Estimated by a model fitted to DFT

With ML-r²SCAN+rVV10, we obtain for the MoP(10-10)/Pd4Se(001) interface a work of separation of 3.5 J/m². Calculations on Fddd Ag2SeO4(001) on Pnnm RuP2(001) with ML-r²SCAN+rVV10 yield a work of separation of 1.9 J/m². Calculations on the CoB(110)/cubic SrZrO3(100) interface with ML-r²SCAN+rVV10 (remark: this method failed a lab check: work of separation) yield a work of separation of 2.1 J/m². Calculations on the Rb2S(110)/La2TiO5(001) interface with ML-r²SCAN+rVV10 yield a work of separation of 1 J/m². Calculations on Ni(001) on PdSi(011) (MnP structure) with ML-r²SCAN+rVV10 (remark: this method has passed no lab check, and failed one on pairs that react) yield a work of separation of 3.7 J/m². With ML-r²SCAN+rVV10, we obtain for the BaCu2Se2(101)/Ag2BaSnS4(010) interface a work of separation of 0.7 J/m². With ML-r²SCAN+rVV10, we obtain for the NiMnSb(100)/LaCuOSe(102) interface (remark: this method failed a lab check: work of separation) a work of separation of 1.7 J/m². With ML-r²SCAN+rVV10, we obtain for the NaI(110)/LaCrO3(001) interface a work of separation of 0.6 J/m². Calculations on the Ti5Se4(100)/AlF3(01-12) interface with ML-r²SCAN+rVV10 (remark: this method failed a lab check: work of separation) yield a work of separation of 0.6 J/m². With ML-r²SCAN+rVV10, we obtain for the NiSi(111)–CuAu(101) interface (remark: this method has passed no lab check, and failed one on pairs that react) a work of separation of 2.7 J/m². Calculations on P4/mcc NbTe4(110) on Fm-3m TaC(100) with ML-r²SCAN+rVV10 yield a work of separation of 0.8 J/m². Calculations on the Ni3Si(110)/Rb2O(111) interface with ML-r²SCAN+rVV10 (remark: this method failed a lab check: work of separation) yield a work of separation of 0.7 J/m².